Surrogate-model predictions

ruthenium(0001)/B-ended magnesium diboride (0001) (aluminium diboride structure) by estimated r²SCAN+rVV10 (remark: this method has passed no lab check, and failed one on pairs that react) => interfacial work of separation 5.67 J/m^2
I4/mmm TiGa3(001)/I-4 zinc gallium selenide (001) interface by estimated r²SCAN+rVV10 (remark: this method failed a lab check: work of separation) => interfacial work of separation 2.02 J/m^2